Surrogate-model predictions

4H-SiC, Sc_{Si}-Pt_{C} pair
functional: ML-predicted HSE06 hybrid DFT
remark: shallow levels aren't counted
transition level ε(2+/1+) measured from the VBM: 0.61 eV

monoclinic HfO2 (space group P21/c), Sr on Hf's site next to interstitial Be
functional: estimated HSE06 hybrid DFT
remark: shallow levels aren't counted
transition level ε(2+/0) measured from the VBM: 0.72 eV

sapphire (Al2O3), Cu_{i}-V_{Al} pair
functional: estimated HSE06 hybrid DFT
remark: shallow levels aren't counted
transition level ε(1-/2-) measured from the VBM: 4.08 eV

2H-MoS2, P_{S}-Be_{Mo} pair
functional: estimated HSE06 hybrid DFT
remark: shallow levels aren't counted
transition level ε(1+/0) measured from the VBM: 0.02 eV

α-quartz SiO2, O_{i}-B_{Si} pair
functional: estimated HSE06 hybrid DFT
remark: shallow levels aren't counted
transition level ε(1-/3-) measured from the VBM: 5.49 eV

beta-Si3N4, V_{Si}-Te_{N} pair
functional: ML-predicted HSE06 hybrid DFT
remark: shallow levels aren't counted
transition level ε(2-/3-) measured from the VBM: 3.51 eV

h-BN, Cu_{i}-Li_{B} pair
functional: surrogate HSE06 hybrid DFT
remark: shallow levels aren't counted
transition level ε(0/1-) measured from the VBM: 2.11 eV

Si, K_{Si}-As_{Si} pair
functional: ML-HSE06 hybrid DFT
remark: shallow levels aren't counted
transition level ε(1+/0) measured from the VBM: 0.32 eV